# Estimates from a network trained on simulations for materials that may not exist (not calculations)

Formula & Space group & System & Theory & Remark & Result \\
\hline
SnCu2O2 & I4_1/amd & - & ML-GGA-PBEsol & - & bulk modulus B0 73 GPa \\
LiGaO2(100) (β-NaFeO2 structure)/Sn(100) interface & - & - & ML-r2SCAN+rVV10 with HSE06 band edges & - & n-type Schottky barrier height 1.62 eV \\
LuNbO4 & P2/c & interstitial H, in the growth that favours it most & ML-r2SCAN with HSE06 band edges & further charges may be stable & formation energy ΔEf with the Fermi level at the center of the bandgap 0.59 eV \\
c-BN(100) covered by rutile IrO2(110) & - & - & ML-r2SCAN+rVV10 with HSE06 band edges & this method failed a lab check & n-type Schottky barrier height 4.34 eV \\
Mg3Al2Ge3As8 & P-1 & Ge on Mg's site, in the growth that favours it most & ML-r2SCAN with HSE06 band edges & further charges may be stable & formation energy ΔEf with the Fermi level at the center of the bandgap 0.92 eV \\
CsRb8Br & R3m & (01-15) slab & ML-r2SCAN+rVV10 & - & surface energy 0.12 J m⁻² \\
Al2AsP & P-4m2 & C on P's site & ML-r2SCAN with HSE06 band edges & further charges may be stable & charge-state transition level (−/0) referenced to the VBM 0.05 eV \\
YTa3N6 & Ibca & - & ML-r²SCAN & - & estimated Eg 1.05 eV \\
Hf4Os2N & Fd-3m & (100) slab & ML-r²SCAN & - & workfunction 3.54 eV \\
Ru & P6_3/mmc & Nb as a dilute alloying solute & ML-r²SCAN & - & solution energy E_sol (elemental solute reference) -0.55 eV \\
CaZn4O5 & Cmc2_1 & - & ML-HSE06 with spin-orbit coupling where it matters, over all directions & - & CBM effective mass 0.29 m_0 \\
orthorhombic NiSi(001) deposited on orthorhombic Ca2Ge(011) & - & - & ML-r2SCAN+rVV10 & this method failed a lab check & ideal work of separation (W_sep) 2.00 J m⁻² \\
trigonal SrMg2Bi2(10-11) deposited on rhombohedral LiRhO2(0001) & - & - & ML-r2SCAN+rVV10 & this method failed a lab check & ideal work of separation (W_sep) 1.14 J m⁻² \\
H10C9N6F5 & P2_1/c & - & ML-r2SCAN+rVV10 & - & CBM effective mass 5.6 m_0 \\
Zr3C2S2 & R-3m & (0001) slab & ML-r2SCAN+D4 & - & surface energy 0.10 J m⁻² \\
C6H12PN3 & R3m & - & ML-r²SCAN & - & bulk modulus B0 10.7 GPa \\
rock-salt LiF(100) deposited on trigonal Ta2C(01-11) & - & - & ML-r2SCAN+rVV10 & this method failed a lab check & ideal work of separation (W_sep) 0.64 J m⁻² \\
tetragonal K2MgH4(001) deposited on cubic La2Hf2O7(110) & - & - & ML-r2SCAN+rVV10 & this method failed a lab check & ideal work of separation (W_sep) 0.52 J m⁻² \\
Ti3Ni3Ge2Si & P-62m & - & ML-r²SCAN & - & bulk modulus B0 177 GPa \\
Zn4BeO5 & I-4m2 & - & ML-r²SCAN & - & hole effective mass mp* 1.76 m_0 \\
CeLuGaCrO6 & I4_1/a & - & ML-HSE & without LO-TO splitting & highest Γ-point phonon frequency 715 cm-1 \\
a-Ge12Te73S15 & - & - & ML-r2SCAN+rVV10 & a learned potential made the glass & energy of formation 0.04 eV atom⁻¹ \\
Ti3SnTeSe3O4 & Fdd2 & - & ML-r2SCAN and r2SCAN+rVV10 & - & total (electronic + ionic) dielectric constant 31.7 \\
a-Sb39Ge33Se28 & - & - & ML-HSE & a learned potential made the glass & estimated energy gap excluding band tails 1.33 eV \\
LaLuO3/NaTa0.5Sb0.5O3 on Ba0.5Pb0.5TiO3(001) & - & - & an ML model of a dielectric-dependent hybrid + SOC & this method failed a lab check & Ev(first layer) - Ev(second layer) 0.89 eV \\
YRhH6 & P1 & - & ML-HSE & - & estimated Eg 1.86 eV \\
In0.5625Al0.25Ga0.1875As/Hg0.5625Cd0.4375S0.875Te0.125 heterojunction, coherently strained to (001)-oriented InP & - & - & ML-HSE06 + SOC & this method failed a lab check & Ev(first layer) - Ev(second layer) 0.42 eV \\
Co66Hf26Ta8 metallic glass & - & - & ML-r²SCAN & a learned potential made the glass; the modulus is about 15% above a fully relaxed glass's & elastic modulus 137 GPa \\
Hf-terminated HfB2(0001) (aluminium diboride structure)/Ta(110) interface & - & - & ML-r2SCAN+rVV10 & this method failed a lab check & separation work 4.86 J m⁻² \\
β-Al0.25In0.5Ga1.25O3/β-AlGaO3 heterojunction, coherently strained to (010)-oriented β-AlIn0.25Ga0.75O3 & - & - & an ML model of a dielectric-dependent hybrid + SOC & this method failed a lab check & Ev(first layer) - Ev(second layer) 0.17 eV \\
RbInO2 & P6_3/mmc & - & ML-r²SCAN & - & bulk modulus B0 99 GPa \\
Ca2CuRh3O8 & Cm & - & ML-r²SCAN & without LO-TO splitting & highest Γ-point phonon frequency 612 cm-1 \\